Predictions of a model fitted to DFT for known or invented materials.

crystal, space group, system, functional, remark, result
monoclinic Mn3Fe2Sn2O10, C2/m, temperature: 300 K, ML-DFT-r2SCAN, -, isotopically pure κph 6.8 W m⁻¹ K⁻¹
triclinic NaFeV2O7, P-1, -, ML-DFT-HSE06, -, ε∞ 4.03
trigonal Cu2Zn2Ga, P3m1, "paired Ga-on-Cu and Cu-on-Ga antisites, charge: 0", ML-DFT-r2SCAN, -, close anti-site pair energy 0.42 eV
amorphous S50Ta44Y6 oxide, -, -, an ML model of a learned potential, -, density ρ 4.70 g/cm^3
trigonal ZnBe2Se3, P31, -, ML-r2SCAN+rVV10, -, hole effective mass mp* 0.72 mₑ
hexagonal Fe4Pt3O12, P63/mmc, -, ML-r2SCAN+U, without LO-TO splitting, highest-frequency Γ mode without LO–TO splitting 715 1/cm
orthorhombic Sr10Mg11Bi6Sb2As6, Cmc21, -, ML-r2SCAN+rVV10, -, formation energy from the elements -0.99 eV/atom
monoclinic Hf4NiPt3, Pm, -, ML-DFT-r2SCAN, -, shear modulus of elasticity 52 GPa
ZrIr2 in contact with β-Ga2O3(100), -, -, ML-DFT-r2SCAN, -, interface energy -0.51 J m-2
triclinic GeSiS3, P1, "Ga dopant on a Ge site, under the most favorable growth conditions for the defect", ML-r2SCAN+rVV10 with HSE06 band edges, further charges may be stable, formation energy (EF = Eg/2) 1.17 eV
Rb2TlF5, P-1, -, ML-DFT-r2SCAN, -, hole effective mass mp* 12.3 mₑ
monoclinic Au2InS3(010) surface, Cc, -, ML-r2SCAN+rVV10, -, surface energy 0.44 J m-2
"interface of InGaAs (62.5% In) with In0.375Al0.125Ga0.5As, strained to InAs (001)", -, -, ML-HSE06+SOC, this method failed a lab check, valence-band offset (first layer minus the second layer) -0.03 eV
rhombohedral manganese titanate, R3c, -, "ML-r2SCAN, with HSE06's ε∞", -, εs 30.6
K(110) on BaSO4(100), -, -, ML-r2SCAN+rVV10 with HSE06 band edges, -, n-SBH 1.65 eV
La10Bi10Sb2Pt2O39, P-1, -, "ML-r2SCAN, quasi-harmonic to first order", -, r²SCAN orientation-averaged coefficient of linear thermal expansion at 300 K 7.9 ppm/°C
cubic LaBi(100) contact to orthorhombic Sr3GeO(100), -, -, ML-r2SCAN+rVV10 with HSE06 band edges, this method failed a lab check, n-SBH 0.93 eV
tetragonal lithium aluminum selenide, I-42d, "neutral vacancy on the Al sublattice, Al-rich regime", ML-DFT-r2SCAN, -, ΔEf 5.55 eV
a-Zr0.82Sr0.09La0.09O1.86, -, -, ML-r2SCAN with HSE06's shift, a learned potential made the glass; this method failed a lab check, predicted Tauc gap 5.19 eV
CrMnRhGe, F-43m, -, ML-DFT-r2SCAN, -, formation energy from the elements -0.35 eV/atom
cubic U3Ni3Zn4, I-43d, "neutral vacancy on the Zn sublattice, Zn-rich regime", ML-DFT-r2SCAN, -, ΔEf 1.49 eV
"interface of ZnSe with Hg0.4375Zn0.5625S0.4375Se0.5625, strained to GaAs (001)", -, -, ML-HSE06+SOC, this method failed a lab check, valence-band offset (first layer minus the second layer) -0.09 eV
Nb3Ir in contact with Ga2AsSb(001), -, -, ML-DFT-r2SCAN, -, interface energy 0.86 J m-2
tetragonal AgTiMgGeS4(110) surface, I-4, -, ML-RPBE, -, C adsorption energy (RPBE) 3.81 eV
Tl2Sc2TiSe6, C2/m, -, ML-r2SCAN+rVV10, -, electron band mass 1.59 mₑ
triclinic CoTl2F6, P-1, -, ML-r2SCAN+U and HSE06, -, εs 13.8
a-Mn0.44In0.27Se0.15Te0.14, -, -, ML-r2SCAN+rVV10, a learned potential made the glass, density ρ 6.14 g/cm^3
2L-PtTe, -, -, ML-r2SCAN+rVV10, this method failed a lab check, work of separation W_sep 0.712 J m-2
Ba3LaInW2O12, R3m, at 300 K, ML-DFT-r2SCAN, -, isotopically pure κph 2.18 W m⁻¹ K⁻¹
orthorhombic NiB3(101) surface, Pnma, -, ML-DFT (LDA), -, surface energy 2.01 J m-2
1L-WS2 channel with an a-Nd0.7Ti0.3O1.65 dielectric, -, -, ML-r2SCAN with hybrid band edges, a learned potential made the glass; this method failed a lab check; 4f levels left out, "conduction band offset (CBO, barrier for electrons) 2.86 eV"
rhombohedral BaCd(SO4)2, R-3, -, ML-DFT-r2SCAN, -, hole effective mass mp* 4.3 mₑ